# Properties predicted by machine learning for known or invented materials (not first-principles results)

ML-r²SCAN+rVV10 gives Ca2TaCuSe4 [#63] an estimated least direct gap of 0.47 eV.
ML-r²SCAN+U and HSE06 predicts that Mn17Cr7Sb7WO48 [#1] has a largest longitudinal e of 0.53 C/m².
ML-r²SCAN+U shifted to the HSE06 gap gives GeV2F12 [#4] a refractive index at long wavelengths of 1.64.
ML-r²SCAN predicts that La6W7 [#166] has an interband ε2 (5 eV) of 9.2.